Estimates from a network trained on simulations for possibly hypothetical materials

At the ML-DFT (r2SCAN) level, Ti<sub>3</sub>W<sub>2</sub>Re<sub>3</sub> (Immm) shows a bulk elastic modulus of 261 GPa.

At the ML-DFT (r2SCAN) level, the (110) surface of YAsMo2 (Fm-3m) shows a work function Φ of 3.2 eV.